# Neural-network predictions for real and hypothetical materials (not first-principles results)

ML-r²SCAN gives KScF4 in C2/m a predicted band gap of 7.02 eV. ML-r²SCAN predicts that Al5Pd4Pt in P4/mmm has a shear modulus of 53 GPa. ML-r2SCAN+rVV10 with HSE06 band edges gives a cubic ScB12(110) contact to X1-La2SiO5(10-1) (remark: this method failed a lab check) an electron barrier of 2.34 eV. ML-r2SCAN+U predicts that Fe5TiO8 in F-43m, No. 216 has a bulk modulus of 185 GPa. ML-r2SCAN+rVV10 with HSE06 band edges gives a Sc substitutional on Al in BiAl2Sb in I-42d, No. 122 (remark: further charges may be stable) a transition level above valence band (0/-1) of 1.22 eV. ML-r²SCAN predicts that an Al4Zn4Tm3(110) slab in Immm, No. 71 has a surface energy of 1.45 J/m². ML-r²SCAN gives ErSi on SiGe(001) an interface energy of 0.86 J/m². ML-r²SCAN gives Ru3Ir/a-Al2O3, with 4.5 interfacial O atoms per nm² (remark: a learned potential made the glass; this method failed a lab check) an effective work function of 5.51 eV. ML-r²SCAN gives InZn4Ti4Mg in P63/mmc, No. 194 a plasma frequency of 1.99 eV. ML-r2SCAN+rVV10 gives cubic PbTiO3(110) covered by pyrite-type RuTe2(110) (remark: this method failed a lab check) a work of separation of 0.84 J/m². ML-r²SCAN predicts that glassy Ti22In15Se63 (remark: a learned potential made the glass) has a static dielectric constant of 23.5. ML-r²SCAN gives a Sn2GaLa6(20-21) slab in P-62m, No. 189 a work function of 3.00 eV.